Machine-learning estimates for materials that may not exist (not first-principles results)

ML-HSE06 gives the (001) surface of AuPO4 in I41/a (from the bulk band edges) a VBM depth below vacuum of 9.0 eV.